Calculated results with some random noise added

| Crystal | Symmetry | System | Functional | Remark | Result |
|---|---|---|---|---|---|
| AlLaO3 | #167 | diffusion of interstitial S, rhombohedral, doubly negative | approximate HSE06 | - | E_mig for 3D diffusion 1.58 eV |
| ZnTe | #216 | diffusion of interstitial Sn, zinc-blende, net charge 0 | approximate r2SCAN | - | E_mig for 3D diffusion 0.06 eV |
| CaF2 | #225 | diffusion of interstitial Ni, fluorite-type, doubly positive, unpaired electrons: 2 | approximate r2SCAN | - | E_mig for 3D diffusion 2.32 eV |
| HfSiO4 | I41/amd | Fe migration by the interstitial mechanism, zircon-type, charge +3, unpaired electrons: 5 | approximate r2SCAN | - | migration barrier along [0 0 1] 0.47 eV |
| InP | #216 | diffusion of interstitial Cu, zinc-blende, singly positive | approximate HSE06 | - | E_mig for 3D diffusion 0.73 eV |
| Al2O3 | #12 | diffusion of interstitial Mn, θ-phase, net charge 0, unpaired electrons: 3 | approximate HSE06 | - | migration barrier along [0 1 0] 0.25 eV |
| GeO2 | #136 | O-vacancy-assisted migration of O-site S, rutile, doubly positive | approximate r2SCAN | - | migration barrier within the (0 0 1) plane 2.49 eV |
| SiC | #186 | diffusion of interstitial Sb, 4H, triply positive | approximate r2SCAN | - | migration barrier within the (0 0 1) plane 3.87 eV |
| Sc2O3 | #206 | diffusion of interstitial Pd, bixbyite, net charge 0 | approximate r2SCAN | - | E_mig for 3D diffusion 0.52 eV |
| ZnSe | #216 | diffusion of interstitial Zr, zinc-blende, singly positive, unpaired electrons: 3 | approximate HSE06 | The search reached its limit of time before it had tried every likely hop, so a lower path is likelier than usual; If the spin changes on the way, to 1 unpaired electrons, the barrier in r2SCAN could be as low as 0.78 eV | E_mig for 3D diffusion 1.98 eV |
| Si3N4 | P63/m | Zn migration by the interstitial mechanism, β-phase, charge 0 | approximate HSE06 | - | migration barrier along [0 0 1] 0.13 eV |
| SnO2 | #136 | diffusion of interstitial Li, rutile, singly positive | approximate HSE06 | - | migration barrier along [0 0 1] 0.11 eV |
| TaN | #187 | Ta-vacancy-assisted migration of Ta-site Zn, WC-type | approximate r2SCAN | - | migration barrier within the (0 0 1) plane 3.33 eV |
| YF3 | #62 | diffusion of interstitial P, orthorhombic, net charge +5 | approximate r2SCAN | 1 of the search's elastic bands or relaxations gave no result, which could hide a lower path | migration barrier along [0 1 0] 3.49 eV |
| ZnS | F-43m | Cu migration by the vacancy mechanism, zinc-blende, on Zn's site, paired with a vacancy of Zn, charge -3 | approximate r2SCAN | The guest and the vacancy have formal charges of one sign, so they may repel, and be kept together only by the definition | E_mig for 3D diffusion 0.86 eV |
| BN | F-43m | La migration by the interstitial mechanism, zinc-blende, charge +3 | approximate r2SCAN | In r2SCAN a form with the displaced host atom further from the guest, or the host further rearranged, lies up to 1.0 eV below the lowest compact form | E_mig for 3D diffusion 4.25 eV |